Properties predicted by machine learning for real and hypothetical materials (not simulated directly)

When GeLa4NaRu in Cm, #8 is calculated with ML-r2SCAN, the R at the reflectance dip is 46.3 %.
We ran ML-r2SCAN on GaHf4Ni5 in P4/mmm, #123 and found that its R at the reflectance dip is 40.4 %.
When NbNiSb in F-43m, #216 is calculated with ML-r2SCAN, the R at the reflectance dip is 43.7 %.
We ran ML-r2SCAN on IrMg2Sn2Zn in Ibam, #72 and found that its R at the reflectance dip is 40.8 %.
We ran ML-r2SCAN on SrGa3Al4 in P4/mmm and found that its R at the reflectance dip is 59.1 %.
We ran ML-r2SCAN on BaGa4Ni3 in P4/mmm, #123 and found that its R at the reflectance dip is 44.7 %.
We ran ML-r2SCAN on AuPd2Ti in P4/mmm, #123 and found that its R at the reflectance dip is 53.8 %.
When Ca8TiZn3PtRh2 in Pm is calculated with ML-r2SCAN, the R at the reflectance dip is 46.2 %.
When Mn2SnSb in I-42d is calculated with ML-r²SCAN+rVV10, the R at the reflectance dip is 40.7 %.
We ran ML-r2SCAN on Sc4TaO2S in P2/m and found that its R at the reflectance dip is 42.1 %.
We ran ML-r2SCAN on CaSe2Si5 in Immm and found that its R at the reflectance dip is 36.4 %.
We ran ML-r²SCAN+rVV10 on LaTb8In3Se16 in I-42d and found that its R at the reflectance dip is 21.7 %.